# Neural-network predictions for materials that may not exist (not simulated directly)

ML-r2SCAN gives Rb₃KF₆ in P2₁/c an electron density of states mass of 10.9 m_e. ML-r2SCAN+U gives Ca₈Fe₅Gd₃O₂₀ in P1 an electron density of states mass of 11.1 m_e. ML-r2SCAN+rVV10 gives Rb₂TlPBr₆ in Fm3̄m an electron density of states mass of 0.79 m_e. ML-r2SCAN+U gives Sn₂CoFe₃(FO₄)₆ in R3 an electron density of states mass of 13.8 m_e. ML-r2SCAN+U predicts that Lu(SeO₃)₂ in P2₁/c has an electron density of states mass of 7.9 m_e. ML-r2SCAN+U predicts that Bi₅V₂O₁₂ in C2 has an electron density of states mass of 7.1 m_e. ML-r2SCAN gives Fr₃Fe₂H₉ in P6₃/mmc an electron density of states mass of 8.2 m_e. ML-r2SCAN+rVV10 gives osmium trichloride in Cmcm an electron density of states mass of 7.6 m_e. ML-r2SCAN predicts that Tl₂LaI₆ in P3̄m1 has an electron density of states mass of 6.4 m_e. ML-r2SCAN+rVV10 gives KAg₂TaTe₄ in Ama2 an electron density of states mass of 2.44 m_e. ML-r2SCAN+rVV10 predicts that Rb₂LiVSe₄ in Fddd has an electron density of states mass of 2.66 m_e. ML-r2SCAN+U predicts that Sr3Ti5O12 in C2/c has an electron density of states mass of 6.3 m_e.